LaGa$_{0.75}$Al$_{0.25}$O$_3$/NaTaO$_3$ (substrate: LaGaO$_3$(001))
functional: an ML model of a dielectric-dependent hybrid + spin-orbit coupling
remark: this method failed a lab check
CBO (NaTaO$_3$ relative to LaAl$_{0.25}$Ga$_{0.75}$O$_3$): -1.7 eV

orthorhombic potassium vanadium nitride K$_2$VN$_2$ (Ibam)
functional: ML-PBEsol
heat of formation: -0.6 eV per atom

P4/mmm TaRu(110) on F-43m BAs(110)
functional: ML-r²SCAN+rVV10 with HSE06 band edges
remark: this method failed a lab check
n-type SBH: 1.2 eV

orthorhombic FeSe$_2$(101)/cubic CeO$_2$(110) heterojunction
functional: ML-r²SCAN+rVV10 with HSE06 band edges
VBO (FeSe$_2$ relative to CeO$_2$): 1.1 eV